amorphous W67La33; ML-r2SCAN (remark: a learned potential made the glass; the modulus is about 15% above a fully relaxed glass's); Young's modulus: 68 GPa
a-Zn$_{0.6}$In$_{0.4}$O$_{1.2}$ in contact with InAs; ML-r²SCAN with hybrid band edges (remark: a learned potential made the glass; this method failed a lab check); electron barrier: 0.31 eV